Estimates for ideal, clean interfaces

With ML-estimated r²SCAN+rVV10, we obtain for the YB$_{6}$(110)/TaAs$_{2}$(20-1) interface an interface separation energy of 1.9 J/m2.